None of the values below was calculated or measured; each is a machine-learned estimate of what the named method would yield. Some random noise has been added.

The ML-HSE06 number for the association energy for neutral pair from neutral constituents (> 0 is attractive) of the Cr_Ge–V_Ge complex in diamond-cubic germanium (Fd-3m) is 1.25 eV.
According to ML-r2SCAN, the segregation energy (negative when the best interface site is more stable than a site inside the semiconductor) for an extra Sc atom between lattice sites at the interface that Si(111) forms with Li (remark: an idealized interface) equals -0.93 eV.
The ML-HSE06 data give the interstitial trapping energy (energy before capture minus energy after, neutral charge states throughout) for a monovacancy with four B substituted in its first shell in Ge (germanium) with a single Mo interstitial attached as about 4.24 eV.
The ML-r2SCAN prediction for the interfacial dopant segregation energy of one F atom in an interstitial position at the SiGe(001) face beneath a layer of Ti₃Rh₅ (relaxed from COD 1523696) (remark: an idealized interface) is -1.42 eV.
The ML-r2SCAN result for the bulk-to-interface transfer energy (dopant energy at the best interface site minus that in the semiconductor) of Nb at an interstitial site at the interface that Si(001) forms with HfGe (remark: an idealized interface) is -3.09 eV.
For the Sc_i defect in the interfacial region of TiAl/Si(001) (remark: an idealized interface), the ML-r2SCAN segregation energy (best interface site versus semiconductor bulk, negative values favour pile-up) is -3.19 eV.
According to ML-r2SCAN, the segregation energy per atom (most stable interface position minus a position inside the semiconductor) for interstitial S at the interface that Ge(110) forms with Rh (remark: an idealized interface) equals -1.4 eV.
We report the ML-r2SCAN relaxed work of adhesion for the In(101)/NiSi₂(110) interface with C at a coverage of 0.90 ML (remark: not checked against measurements) as about 0.5 J m-2.
In this work, the interface segregation energy (referenced to the dopant inside the semiconductor, negative if the best interface site attracts it) for As substituting for Si at the Si(001) face beneath a layer of ScRh₃ (remark: an idealized interface) at the ML-r2SCAN level is -0.63 eV.
At the ML-r²SCAN+rVV10 level, the work of adhesion (energy per area to part the interface into relaxed surfaces, leaving the impurity where the energy is lower) for Sn(100) bonded to V-terminated SrVO₃(001) with S at 0.62 monolayer coverage in between (remark: this method has passed no lab check, and failed one on pairs that react) is 0.94 J m-2.
With exchange and correlation described by ML-r²SCAN+rVV10, the work of separation after relaxation for a film of TiAl(101) on AlF₃(011̄2) with C at a dose of 9.7e14 cm^-2 at the interface (remark: this method failed a lab check: a work of adhesion's change between two substrates) is 0.8 J m-2.
The ML-HSE06 value of the E_bind (energy released on pairing) for neutral defects for a bismuth substitutional on germanium paired with a nitrogen substitutional on silicon (Bi_Ge–N_Si) in zinc-blende Si0.5Ge0.5 (ordered alloy) is 1.8 eV.
The table lists the ML-r2SCAN relaxed work of separation (cost per unit area of detaching the film, with the impurity on the more favourable face) for the Co(0001)/Sr-terminated SrHfO₃(101) interface with Cr at a coverage of 1/4 ML (remark: not checked against measurements) as 2.01 J m-2.
Applied to In(101) on MoC(101̄1) with P at an areal density of 10.9 nm^-2 between them (remark: this method has passed no lab check, and failed one on pairs that react), ML-r²SCAN+rVV10 gives the relaxed film-substrate work of separation as 0.8 J m-2.
